These calculated values have been blurred a little, so none is exact.

For reference, the approximate hybrid DFT (HSE06) binding energy (positive if they attract) (between neutral defects) for a Va_{La}-Sr_{La} pair in rhombohedral AlLaO3 (remark: Sr_La–v_La(0) has rearranged away from the named sites; the host may rearrange around Sr_La–v_La(0)) is about 1.00 eV.
Within the approximate hybrid DFT (HSE06) approximation, the partition energy (inside Si0.75Ge0.25 less inside Si) for Si0.75Ge0.25 on (110) Si with Sb substitution for either Ge or Si at the interface (1.19×10¹⁴ per cm²) (remark: the alloy is an ordered stand-in) takes the value about 0.08 eV.
Note on Sc in place of Al or Ga at the interface of AlAs on GaAs(001) (1.56×10¹⁴ per cm²): shift of the band offsets (AlAs less GaAs) with approximate hybrid DFT (HSE06) is about 0.06 eV.
Estimated unrelaxed work of separation for monolayer MoTe2 on TaS2 (approximate r²SCAN+rVV10): about 0.70 J/m².
This section concerns substitutional Al on Ge or Si sites at the Ge/Si(111) interface (1.95×10¹⁴ per cm²), whose partition energy (inside Ge less inside Si) in approximate hybrid DFT (HSE06) is about -0.8 eV.
Here the transition level above valence band (+1/-1) for a Mg_{Hf}-F_{O} pair in polar orthorhombic HfO2 (Pca2_1) (remark: the host may rearrange around F_O–Mg_Hf(+1)) is given by approximate PBE0 as 1.3 eV.
The activation energy of diffusion for diffusion of the Mn_{Ag}-Va_{Ag} complex in Ag, according to approximate DFT (r2SCAN), is 1.86 eV.
